crystal, symmetry, method, real relative permittivity (n² − k²) at 633 nm
La2NiGa4Al3, P-4m2, ML-r²SCAN, -2.4
Ti3Mo2In, P4/mmm, ML-r²SCAN, 3.4